Fe(110)/NaF(001) (rock salt structure) interface by ML-r²SCAN+rVV10 with HSE06 band edges -> barrier height Φ$_{Bn}$ 3.39 eV
CuAu(101)/Ca-terminated CaZrO$_3$(010) (orthorhombic perovskite structure) interface by ML-r²SCAN+rVV10 with HSE06 band edges -> barrier height Φ$_{Bn}$ 2.45 eV
Sc(0001) on Mg-ended KMgF3(001) (cubic perovskite structure) by ML-r²SCAN+rVV10 with HSE06 band edges -> barrier height Φ$_{Bn}$ 2.65 eV
Ir(001)/PbO(001) (litharge structure) interface by ML-r²SCAN+rVV10 with HSE06 band edges -> barrier height Φ$_{Bn}$ 0.89 eV
Cu$_3$Au(111)/HfO$_2$(001) (tetragonal zirconia structure) interface by ML-r²SCAN+rVV10 with HSE06 band edges -> barrier height Φ$_{Bn}$ 1.81 eV
Mo(110)/KCl(110) (rock salt structure) interface by ML-r²SCAN+rVV10 with HSE06 band edges -> barrier height Φ$_{Bn}$ 1.83 eV
Sb(0001)/WO$_3$(010) (monoclinic tungsten trioxide structure) interface by ML-r²SCAN+rVV10 with HSE06 band edges -> barrier height Φ$_{Bn}$ 0.17 eV
Zn(0001)/BaO-terminated BaTiO$_3$(001) (cubic perovskite structure) interface by ML-r²SCAN+rVV10 with HSE06 band edges -> barrier height Φ$_{Bn}$ 1.05 eV
CuPd(110) on CaWO4(001) (scheelite structure) by ML-r²SCAN+rVV10 with HSE06 band edges -> barrier height Φ$_{Bn}$ 1.49 eV
Pd(001)/SrO-terminated SrTiO$_3$(001) (cubic perovskite structure) interface by ML-r²SCAN+rVV10 with HSE06 band edges -> barrier height Φ$_{Bn}$ 1.50 eV
Al(111)/YTaO$_4$($\bar{1}$11) (M′-fergusonite structure) interface by ML-r²SCAN+rVV10 with HSE06 band edges -> barrier height Φ$_{Bn}$ 1.18 eV
Nb(110)/WO$_3$(001) (monoclinic tungsten trioxide structure) interface by ML-r²SCAN+rVV10 with HSE06 band edges -> barrier height Φ$_{Bn}$ 0.00 eV
V(110) on La2O3(0001) (A-type sesquioxide structure) by ML-r²SCAN+rVV10 with HSE06 band edges -> barrier height Φ$_{Bn}$ 0.91 eV
In(101)/Pb-terminated PbTiO$_3$(100) (tetragonal perovskite structure) interface by ML-r²SCAN+rVV10 with HSE06 band edges -> barrier height Φ$_{Bn}$ 1.08 eV
TiAl(101)/Sn-terminated SrSnO$_3$(010) (orthorhombic perovskite structure) interface by ML-r²SCAN+rVV10 with HSE06 band edges -> barrier height Φ$_{Bn}$ 0.09 eV
CuZn(110)/C(110) (diamond structure) interface by ML-r²SCAN+rVV10 with HSE06 band edges -> barrier height Φ$_{Bn}$ 4.18 eV
Ca(111) on SnO2(110) (rutile structure) by ML-r²SCAN+rVV10 with HSE06 band edges -> barrier height Φ$_{Bn}$ -0.61 eV
Cr(110) on Ga2O3(010) (β-gallia structure) by ML-r²SCAN+rVV10 with HSE06 band edges -> barrier height Φ$_{Bn}$ 0.50 eV
Sb(0001)/MgTiO$_3$(0001) (ilmenite structure) interface by ML-r²SCAN+rVV10 with HSE06 band edges -> barrier height Φ$_{Bn}$ 2.99 eV
Ce(001)/Ga$_2$O$_3$(010) (β-gallia structure) interface by ML-r²SCAN+rVV10 with HSE06 band edges -> barrier height Φ$_{Bn}$ 0.30 eV
Li(110)/GeO$_2$(101) (rutile structure) interface by ML-r²SCAN+rVV10 with HSE06 band edges -> barrier height Φ$_{Bn}$ 0.16 eV
Au(111) on Ta2O5(111) (B-type pentoxide structure) by ML-r²SCAN+rVV10 with HSE06 band edges -> barrier height Φ$_{Bn}$ 1.64 eV
Cr(110)/YPO$_4$(100) (zircon structure) interface by ML-r²SCAN+rVV10 with HSE06 band edges -> barrier height Φ$_{Bn}$ 3.31 eV
Fe(110) on BeAl2O4(100) (olivine structure) by ML-r²SCAN+rVV10 with HSE06 band edges -> barrier height Φ$_{Bn}$ 4.70 eV